Output of a DFT surrogate for materials that may not exist (not calculations).

Formula & Space group & Theory & Result \\
\hline
Hf2Se & Pnnm & ML-r²SCAN, quasi-harmonic to first order & r²SCAN orientation-averaged coefficient of linear thermal expansion at 300 K 8.7 ×10⁻⁶ K⁻¹ \\
ZnIn6Ga3 & P4/mnc & ML-r²SCAN, quasi-harmonic to first order & r²SCAN orientation-averaged coefficient of linear thermal expansion at 300 K 23.5 ×10⁻⁶ K⁻¹ \\
Nd2SnS4 & I-42d & ML-r2SCAN & average linear thermal expansion coefficient at 300 K 17.5 ×10⁻⁶ K⁻¹ \\
orthorhombic Al6Ge5 & #72 & ML-r²SCAN, quasi-harmonic to first order & r²SCAN orientation-averaged coefficient of linear thermal expansion at 300 K 10.0 ×10⁻⁶ K⁻¹ \\
La6Zn9Ge12BW & Pnma & ML-r²SCAN, quasi-harmonic to first order & r²SCAN orientation-averaged coefficient of linear thermal expansion at 300 K 13.5 ×10⁻⁶ K⁻¹ \\
YSiGe & P63mc & ML-r²SCAN, quasi-harmonic to first order & r²SCAN orientation-averaged coefficient of linear thermal expansion at 300 K 14.5 ×10⁻⁶ K⁻¹ \\
monoclinic In2NbO5 & #8 & ML-r²SCAN, quasi-harmonic to first order & r²SCAN orientation-averaged coefficient of linear thermal expansion at 300 K 5.5 ×10⁻⁶ K⁻¹ \\
La7ZrMn16Si16 & P-6m2 & ML-r²SCAN, quasi-harmonic to first order & r²SCAN orientation-averaged coefficient of linear thermal expansion at 300 K 11.5 ×10⁻⁶ K⁻¹ \\
tetragonal Ta4Cd2AsP & #139 & ML-r²SCAN, quasi-harmonic to first order & r²SCAN orientation-averaged coefficient of linear thermal expansion at 300 K 9.4 ×10⁻⁶ K⁻¹ \\
orthorhombic MgNb2O6 & #60 & ML-r2SCAN & average linear thermal expansion coefficient at 300 K 6.4 ×10⁻⁶ K⁻¹ \\
hexagonal MgPd6Ga & #174 & ML-r²SCAN, quasi-harmonic to first order & r²SCAN orientation-averaged coefficient of linear thermal expansion at 300 K 13.6 ×10⁻⁶ K⁻¹ \\
trigonal CsKAu2Te2 & #164 & ML-r²SCAN, quasi-harmonic to first order & r²SCAN orientation-averaged coefficient of linear thermal expansion at 300 K 21.5 ×10⁻⁶ K⁻¹ \\